compound, symmetry, theory, rms electron group velocity at EF [×10⁵ m/s]
ZnCo₂MnN, P4/mmm, ML-r²SCAN, 3.1
Zn₃PtAl₂Ca₃, P6̄2m, ML-r²SCAN, 5.2
La2AgZrSb4, P2/m, ML-r²SCAN+rVV10, 5.3
Ag₅V₄, I4/mmm, ML-r²SCAN, 3.2
Cu₂Ta, P6₃/mmc, ML-r²SCAN, 3.3
Ag₉Cu₃Mg, C2/m, ML-r²SCAN, 11
LaY2Zn4GaAg2, P3m1, ML-r²SCAN, 4.1
Ni2AuFe2, P4/mbm, ML-r²SCAN, 4.7